According to ML-r2SCAN meta-GGA, Ga10Ti12HfY (Fmm2, no. 42) has a figure of merit ρ$_{0λ}$ of 26.0 ×10⁻¹⁶ Ω m².
At the ML-r2SCAN meta-GGA level, WRh$_2$Ag$_4$ (C2/m, #12) shows a figure of merit ρ$_{0λ}$ of 15.4 ×10⁻¹⁶ Ω m².
According to ML-r2SCAN+rVV10, Sr$_2$Ir (C2/m, #12) has a figure of merit ρ$_{0λ}$ of 31.8 ×10⁻¹⁶ Ω m².
According to ML-r2SCAN meta-GGA, YRh$_2$SnGe (P4/nmm, #129) has a figure of merit ρ$_{0λ}$ of 15.4 ×10⁻¹⁶ Ω m².
At the ML-r2SCAN meta-GGA level, UAl$_{18}$Pd$_7$Rh (R-3m, #166) shows a figure of merit ρ$_{0λ}$ of 24.2 ×10⁻¹⁶ Ω m².
At the ML-r2SCAN meta-GGA level, V$_4$CN$_2$ (Cmmm, #65) shows a figure of merit ρ$_{0λ}$ of 11.0 ×10⁻¹⁶ Ω m².
According to ML-r2SCAN meta-GGA, Cu$_6$Si$_2$Al$_3$ (R-3m, #166) has a figure of merit ρ$_{0λ}$ of 11.1 ×10⁻¹⁶ Ω m².
According to ML-r2SCAN meta-GGA, La6RhPt5 (C2/m) has a figure of merit ρ$_{0λ}$ of 16.1 ×10⁻¹⁶ Ω m².
According to ML-r2SCAN meta-GGA, YCu2Zn (Cmcm) has a figure of merit ρ$_{0λ}$ of 11.6 ×10⁻¹⁶ Ω m².
According to ML-r2SCAN meta-GGA, La$_9$Y$_6$Si$_{10}$Pt$_2$Rh$_3$ (Pmm2, #25) has a figure of merit ρ$_{0λ}$ of 40.5 ×10⁻¹⁶ Ω m².
According to ML-r2SCAN meta-GGA, CrNi$_3$Pd (P-1, #2) has a figure of merit ρ$_{0λ}$ of 13.6 ×10⁻¹⁶ Ω m².
At the ML-r2SCAN meta-GGA level, Y$_3$Zn$_2$In (P4/mmm, #123) shows a figure of merit ρ$_{0λ}$ of 17.1 ×10⁻¹⁶ Ω m².
According to ML-r2SCAN+rVV10, SnNbTe$_2$ (P-6m2, #187) has a figure of merit ρ$_{0λ}$ of 23.6 ×10⁻¹⁶ Ω m².
According to ML-r2SCAN+rVV10, Sr$_2$Ce$_4$Sb$_3$C$_2$ (I4/mmm, #139) has a figure of merit ρ$_{0λ}$ of 74 ×10⁻¹⁶ Ω m².
According to ML-r2SCAN meta-GGA, Sc$_6$CoAg$_2$ (P-3m1, #164) has a figure of merit ρ$_{0λ}$ of 24.5 ×10⁻¹⁶ Ω m².
According to ML-r2SCAN meta-GGA, AgSc$_2$Se$_3$ (P-3m1, #164) has a figure of merit ρ$_{0λ}$ of 30.0 ×10⁻¹⁶ Ω m².
According to ML-r2SCAN meta-GGA, Ca$_5$MgCr$_6$ (Immm, #71) has a figure of merit ρ$_{0λ}$ of 33.5 ×10⁻¹⁶ Ω m².
According to ML-r2SCAN meta-GGA, ScY$_2$Ti$_2$ (P4/mbm, #127) has a figure of merit ρ$_{0λ}$ of 31.8 ×10⁻¹⁶ Ω m².
At the ML-r2SCAN meta-GGA level, La3Yb3Al3Fe9S25 (R3m) shows a figure of merit ρ$_{0λ}$ of 184 ×10⁻¹⁶ Ω m².
At the ML-r2SCAN meta-GGA level, ordered La$_4$In$_{0.875}$Ga$_{0.125}$CuN (P-6m2, #187) shows a figure of merit ρ$_{0λ}$ of 44.6 ×10⁻¹⁶ Ω m².
At the ML-r2SCAN meta-GGA level, MgAgGa$_2$ (R3m, #160) shows a figure of merit ρ$_{0λ}$ of 12.1 ×10⁻¹⁶ Ω m².
According to ML-r2SCAN+rVV10, Mg$_{20}$Sb$_{13}$ (P-3, #147) has a figure of merit ρ$_{0λ}$ of 94 ×10⁻¹⁶ Ω m².
At the ML-r2SCAN meta-GGA level, Y10Zr3Ga2Si10 (P212121) shows a figure of merit ρ$_{0λ}$ of 40.2 ×10⁻¹⁶ Ω m².
According to ML-r2SCAN meta-GGA, In$_5$P (Cmmm, #65) has a figure of merit ρ$_{0λ}$ of 12.9 ×10⁻¹⁶ Ω m².
At the ML-r2SCAN meta-GGA level, Hf4ZnSnAs2 (P-6m2) shows a figure of merit ρ$_{0λ}$ of 23.4 ×10⁻¹⁶ Ω m².
According to ML-r2SCAN meta-GGA, Sc5SiO4 (I4/m) has a figure of merit ρ$_{0λ}$ of 13.5 ×10⁻¹⁶ Ω m².
According to ML-r2SCAN meta-GGA, Mg$_6$Nb$_3$Zn$_{15}$Ga$_2$Co$_{18}$ (P2$_1$, #4) has a figure of merit ρ$_{0λ}$ of 34.7 ×10⁻¹⁶ Ω m².
At the ML-r2SCAN meta-GGA level, Y$_5$Ru$_3$ (C2/m, #12) shows a figure of merit ρ$_{0λ}$ of 30.0 ×10⁻¹⁶ Ω m².
According to ML-r2SCAN meta-GGA, AgSbAl2 (I4/mmm) has a figure of merit ρ$_{0λ}$ of 12.7 ×10⁻¹⁶ Ω m².
At the ML-r2SCAN+rVV10 level, SrSc2LaSe4 (P2/m) shows a figure of merit ρ$_{0λ}$ of 16.6 ×10⁻¹⁶ Ω m².
At the ML-r2SCAN meta-GGA level, CaPt$_2$Ga$_2$ (I-43d, #220) shows a figure of merit ρ$_{0λ}$ of 22.7 ×10⁻¹⁶ Ω m².
At the ML-r2SCAN meta-GGA level, CdMn$_5$S$_8$ (I-4m2, #119) shows a figure of merit ρ$_{0λ}$ of 50.9 ×10⁻¹⁶ Ω m².